Machine-learning estimates, not calculations

cubic ThN(100) on top of orthorhombic antiperovskite Sr3SiO(010) by ML-r2SCAN+rVV10 (remark: this method failed a lab check: work of separation) → work of separation 1.22 J/m²
orthorhombic AuSn4(010) on top of hexagonal NbN(10-12) by ML-r2SCAN+rVV10 → work of separation 2.84 J/m²
P63/mmc Mg(0001) on R-3m Sr3V2O8(0001) by ML-r2SCAN+rVV10 (remark: this method failed a lab check: work of separation) → work of separation 0.49 J/m²
Pnma Pd3B(001) on P-4m2 Ga2AsP(100) [zincblende (110)] by ML-r2SCAN+rVV10 (remark: this method failed a lab check: work of separation) → work of separation 1.97 J/m²
Pmn21 Ag3PS4(010) on Pnma GeS(100) by ML-r2SCAN+rVV10 → work of separation 0.37 J/m²
C15 LuIr2(110) on top of tetragonal TiGa3(112) by ML-r2SCAN+rVV10 → work of separation 3.99 J/m²
trigonal Ti3O(10-10) on top of ε-ZnO2H2(001) by ML-r2SCAN+rVV10 (remark: this method failed a lab check: work of separation) → work of separation 2.5 J/m²
cubic ZrIr3(110) on top of L12 NbRh3(110) by ML-r2SCAN+rVV10 → work of separation 7.28 J/m²